Machine-learning estimates, not calculations

{"compound": "orthorhombic IrGe(001)/hexagonal WSe2(0001) stack", "method": "ML-r²SCAN+rVV10", "remark": "this method failed a lab check: work of separation", "ideal work of separation [J/m^2]": 0.5}
{"compound": "fcc Co(111)/tetragonal PtS(110) stack", "method": "ML-r²SCAN+rVV10", "remark": "this method failed a lab check: work of separation", "ideal work of separation [J/m^2]": 2.5}
{"compound": "trigonal TiSe2(0001)/rhombohedral GeSb2Te4(0001) stack", "method": "ML-r²SCAN+rVV10", "remark": "this method failed a lab check: work of separation", "ideal work of separation [J/m^2]": 0.29}
{"compound": "L10 NbIr(110)/trigonal CaI2(0001) stack", "method": "ML-r²SCAN+rVV10", "remark": "this method failed a lab check: work of separation", "ideal work of separation [J/m^2]": 0.34}
{"compound": "orthorhombic ZrSi(001)/pyrochlore Gd2Ti2O7(110) stack", "method": "ML-r²SCAN+rVV10", "remark": "this method failed a lab check: work of separation", "ideal work of separation [J/m^2]": 1.73}
{"compound": "hexagonal Ta2GaC(0001)/cubic Co2MnSi(111) stack", "method": "ML-r²SCAN+rVV10", "ideal work of separation [J/m^2]": 4.99}
{"compound": "cubic CoSi(111)/fcc Al(111) stack", "method": "ML-r²SCAN+rVV10", "ideal work of separation [J/m^2]": 3.58}
{"compound": "orthorhombic Hf3AlN(010)/monoclinic Sc2Si2O7(010) stack", "method": "ML-r²SCAN+rVV10", "remark": "this method failed a lab check: work of separation", "ideal work of separation [J/m^2]": 2.06}
{"compound": "cubic MgS(100)/cubic SrTiO3(100) stack", "method": "ML-r²SCAN+rVV10", "ideal work of separation [J/m^2]": 0.74}
{"compound": "WC-type MoP(0001)/tetragonal Y2BiO2(001) stack", "method": "ML-r²SCAN+rVV10", "ideal work of separation [J/m^2]": 3.44}
{"compound": "P42/mmc PtS(101) on P21/c LaVO4(001)", "method": "ML-r²SCAN+rVV10", "ideal work of separation [J/m^2]": 0.71}
{"compound": "R-3c Ni3C(11-23) on P-3m1 AgScSe2(10-14)", "method": "ML-r²SCAN+rVV10", "remark": "this method failed a lab check: work of separation", "ideal work of separation [J/m^2]": 1.84}